1. As3 Au1 Ir2 P3 Te4 (R3m, rhombohedral): ML-r²SCAN shear modulus 39 GPa
2. LaAlₓY₁₋ₓO₃ (x = 0.5)/BaZrₓTi₁₋ₓO₃ (x = 0.25) interface grown on NaNbO₃(001): an ML model of a dielectric-dependent hybrid + spin-orbit coupling (remark: this method failed a lab check) electron barrier from the first layer into the second -3.4 eV